Machine-learning estimates, not calculations

formula; space group; system; theory; remark; result
α-BeO; -; Ca on Be's site next to Cd on Be's site; estimated HSE06; shallow levels aren't counted; +1/0 charge-state transition energy above the VBM 1.47 eV
monoclinic HfO2; P21/c; nearest-neighbor pair of interstitial N and Sc on the Hf site; ML-HSE06; shallow levels aren't counted; transition level above valence band (0/-2) 2.9 eV
α-quartz SiO2; -; Ba_Si-Hf_Si complex; surrogate HSE06; shallow levels aren't counted; E(+1/0) − E_VBM 1.06 eV
α-Al2O3; -; C substituting for O next to Sn replacing an Al atom; ML-predicted HSE06; shallow levels aren't counted; E(0/-1) − E_VBM 4.45 eV
Si2N2O; Cmc21; single C atom replacing O directly beside interstitial Mn; surrogate HSE06; shallow levels aren't counted; +2/+1 level, VBM-referenced 1.07 eV
rutile GeO2; P42/mnm; Ag occupying one Ge site and the Nb_Ge substitutional defect side by side; ML-HSE06; shallow levels aren't counted; position of the 0/-1 level above the VBM 1.17 eV
h-BN; P63/mmc; complex of Ga in place of one B atom and Si substituting for N; ML-estimated HSE06; shallow levels aren't counted; 0/-1 ionization level above the VBM 2.98 eV
bixbyite Y2O3; -; In on Y's site next to a vacancy of O; ML-predicted HSE06; shallow levels aren't counted; +1/0 charge-state transition energy above the VBM 3.62 eV
InGaZnO4; P2/m; Fe on the In sublattice with Ca substituting for Ga as its nearest neighbour, an ordered alloy; ML-estimated HSE06; shallow levels aren't counted; transition level for +1/0 relative to the VBM 0.35 eV
monoclinic ZrO2; -; Ca on the Zr site beside a Ba_Zr substitution; ML-estimated HSE06; shallow levels aren't counted; ε(0/-2) above the valence band maximum 1.53 eV
4H-SiC; P63mc; Be on the Si sublattice directly beside the N_i defect; ML-estimated HSE06; shallow levels aren't counted; -1/-2 charge-state transition energy above the VBM 2.58 eV
zinc-blende GaAs; F-43m; nearest-neighbour configuration of a single Fe atom replacing Ga and Cu at a site normally held by Ga; ML-predicted HSE06; shallow levels aren't counted; energy of the 0/-1 transition above the valence band top 0.21 eV
fluorite CaF2; -; first-neighbour pair formed by a single C atom replacing F and Mn on the Ca sublattice; surrogate HSE06; shallow levels aren't counted; -1/-2 charge-state transition energy above the VBM 6.68 eV
bulk 2H-MoS2; -; P substituting for S next to Hf occupying one Mo site; ML-predicted HSE06; shallow levels aren't counted; 0/-1 level, VBM-referenced 0.24 eV
diamond; -; nearest-neighbour configuration of a single C interstitial and substitutional In on the C site; ML-predicted HSE06; shallow levels aren't counted; -1/-2 level relative to the VBM 4.39 eV
silicon; -; nearest-neighbour pair of a single Na interstitial and one Ru atom in place of a host Si atom; surrogate HSE06; shallow levels aren't counted; +1/0 thermodynamic level (from VBM) 0.73 eV
bixbyite In2O3; -; Cu on In's site next to interstitial In; estimated HSE06; shallow levels aren't counted; energy of the +2/+1 transition above the valence band top 0.4 eV
HfZrO4; Pc; Ta atom occupying a Hf site next to W in place of one Zr atom, an ordered alloy; surrogate HSE06; shallow levels aren't counted; ε(-3/-4) referenced to the valence band edge 5.37 eV
β-Ga2O3; -; Ga monovacancy directly beside Na occupying one Ga site; ML-predicted HSE06; shallow levels aren't counted; position of the +1/0 level above the VBM 1.34 eV
β-Si3N4; -; nearest-neighbor pair of Zr on the Si site and Re replacing a Si atom; ML-HSE06; shallow levels aren't counted; +1/0 thermodynamic level (from VBM) 2.73 eV
zircon-type ZrSiO4; -; 1NN complex of substitutional N on the O site with Be at a site normally held by Si; estimated HSE06; shallow levels aren't counted; ε(-2/-3) − E_V 4.07 eV
wurtzite ZnO; -; nearest-neighbour pair of a single Zn interstitial and one Mo atom in place of a host Zn atom; surrogate HSE06; shallow levels aren't counted; (+5/+4) level measured from the valence band maximum 0.2 eV
hafnon (HfSiO4); -; Cl-on-O substitution and substitutional C on the O site on neighbouring sites; estimated HSE06; shallow levels aren't counted; thermodynamic +4/+3 level above the valence band 1.87 eV
zinc-blende ZnS; -; nearest-neighbour configuration of F occupying one S site and one Cu atom in an interstitial position; ML-HSE06; shallow levels aren't counted; transition level above valence band (0/-1) 3.31 eV
rutile SnO2; -; Ni interstitial paired with Ca at a site normally held by Sn at nearest-neighbour distance; ML-predicted HSE06; shallow levels aren't counted; transition level above valence band (+2/+1) 0.35 eV
zinc-blende InP; F-43m; single Li atom replacing In and one Al atom in place of a host In atom side by side; surrogate HSE06; shallow levels aren't counted; transition level above valence band (0/-1) 0.17 eV
wurtzite AlN; -; P_N-H_i complex; surrogate HSE06; shallow levels aren't counted; location of ε(+1/-1) above the valence band edge 3.41 eV
bulk 2H-WS2; -; Sc on W's site next to Ta on W's site; ML-HSE06; shallow levels aren't counted; -1/-2 level, VBM-referenced 0.43 eV
diamond-cubic Ge; -; C interstitial directly beside the Sn-on-Ge substitution; ML-HSE06; shallow levels aren't counted; +1/0 charge-state transition energy above the VBM 0.17 eV